Estimates, from a fitted model

# ML-estimated elastic modulus [gigapascals]; ML-estimated highest phonon frequency [cm⁻¹]; ML-estimated Debye temperature [K]; ML-estimated formation enthalpy [eV atom⁻¹]
Co0.45Fe0.55Si is 300 445 634 -0.42
Cr2IrPt is 380 240 415 -0.26
Ba0.92Co4Sb3.8Si8.2 is 180 441 433 -0.33
Ir4Sb3Sn12 is 140 206 251 -0.31
Dy3AlC is 150 380 333 -0.53
Nb0.33Pt0.022Fe0.198Al0.45 is 250 455 474 -0.44
Nb4MoCN4 is 480 705 627 -1.02
Al4Se3 is 69 404 316 -0.70
Ti0.82Ta0.18C is 490 708 792 -0.95
Zr3Ta2C2N3 (#225) is 440 667 559 -1.43
Mg0.9In0.1Ni3C0.96 is 160 671 306 -0.15
Ta0.9604Nb0.0196Ti0.98V0.04C2 is 518 722 693 -0.89
Y2GeH2 is 130 922 415 -0.84
CuSiSr is 80 318 294 -0.38
Ta4GaN3 is 330 617 385 -0.96
TiZnNi2Bi2 is 110 253 259 -0.29